ML-r2SCAN+rVV10 with HSE06 band edges gives MgTe2(100)/CsF(110) a barrier height for holes going from MgTe2 to CsF of 2.11 eV.

ML-r2SCAN+U predicts that Cu8O28P4TaV3 (Cmc2_1) (remark: without LO-TO splitting) has an ω_max(Γ) of 1142 cm⁻¹.